# Approximate values from a learned model for materials that may not exist (not calculations)

[ML-HSE06 on a learned potential's paths] Sr5Sb3F [P4], strontium interstitial migration, ion charge: 2, path: the easiest: E_m = 0.4 eV
[ML-r2SCAN on a learned potential's paths] RhGa3O6 [P21/m], v(Ga) migration, ion charge: 2, path: the easiest: E_m = 1.3 eV